crystal	symmetry	system	functional	remark	result
GdRh₃Al₂	P6/mmm	(202̄1) surface	ML-r2SCAN meta-GGA	-	workfunction 4.11 eV
LiBeSb	P6₃mc	-	ML-r2SCAN meta-GGA	-	ε_s 17.3
La₃Au₄Ga₇	C2/m	(601̄) surface	an ML model of the study of adsorption in HSE06+D4 (starting from r2SCAN's structures)	-	H* adsorption energy ΔE_ads (hybrid DFT, HSE06+D4) -0.36 eV
Na₂MnN₂	Ibam	-	ML-PBEsol, from the Fermi surface	-	mean free-carrier plasma frequency ω_pl 1.27 eV
Cu2HgGeSeS3	Cm	Pm on Hg's site	ML-HSE06 hybrid DFT	further charges may be stable; 4f levels left out	charge-state transition level (+1/0) referenced to the VBM 0.92 eV
amorphous Sb15Se59S26	-	-	ML-r2SCAN with HSE06's shift	a learned potential made the glass; this method failed a lab check	predicted E_g (Tauc) 1.42 eV
SrFeCu₄Si₂Ni	P2₁/m	-	ML-r2SCAN meta-GGA	-	ω_p 2.91 eV
Co₃NiCu₆	R3̄m	(0001) surface	ML-r2SCAN meta-GGA	-	specific surface energy 1.61 J m⁻²
Sr2Sc2Bi2S	I4/mmm	(103) surface	ML-r2SCAN+rVV10	-	workfunction 3.08 eV
non-crystalline Ni₄₉W₂₂B₂₉	-	-	ML-r2SCAN meta-GGA	a learned potential made the glass	E_form -0.05 eV atom⁻¹
SrAgZn₂	R3m	(0001) surface	ML-r2SCAN meta-GGA	-	workfunction 2.31 eV
strontium tin oxide	I4/mcm	Y-for-Sr substitution (Y_Sr)	ML-HSE06 hybrid DFT	further charges may be stable	charge-state transition level (+1/0) referenced to the VBM 3.51 eV